## MgI₁₂Bi₃ in P4/mmm, #123
ML-r2SCAN meta-GGA results
plasma energy ħω_p: 1.96 eV

## intermetallic SrRhSn₄ in Cmcm, #63
ML-r²SCAN+rVV10 results
plasma energy ħω_p: 4.26 eV

## platinum chromium selenide (PtCrSe₄) in C2/m, #12
ML-r²SCAN+rVV10 results
plasma energy ħω_p: 2.85 eV

## intermetallic La₁₁Al₆ZnPd₂ in C2/m, #12
ML-r2SCAN meta-GGA results
plasma energy ħω_p: 1.76 eV

## magnesium chromium copper germanide (Mg₃Cr₅Cu₁₅Ge₉) in Pmmm, #47
ML-r2SCAN meta-GGA results
plasma energy ħω_p: 2.45 eV

## intermetallic Ba₅Rh₆Au in Immm, #71
ML-r2SCAN meta-GGA results
plasma energy ħω_p: 2.71 eV

## vanadium manganese germanide (V₆Mn₅Ge) in Immm, #71
ML-r2SCAN meta-GGA results
plasma energy ħω_p (r2SCAN): 3.41 eV

## Ti2ZrZn2Au2In in P-4m2
ML-r2SCAN meta-GGA results
plasma energy ħω_p: 3.01 eV

## lanthanum magnesium sulfide (La₃MgS₄) in R3̄m, #166
ML-r2SCAN meta-GGA results
plasma energy ħω_p: 3.35 eV

## calcium gallium germanide (Ca₂Ga₂Ge) in C2/m, #12
ML-r2SCAN meta-GGA results
plasma energy ħω_p: 2.82 eV

## intermetallic Ca₂Zn₆Mg in P3̄m1, #164
ML-r2SCAN meta-GGA results
plasma energy ħω_p: 5.52 eV

## intermetallic Zn₃Ga₁₃ in P2/c, #13
ML-r2SCAN meta-GGA results
plasma energy ħω_p: 8.09 eV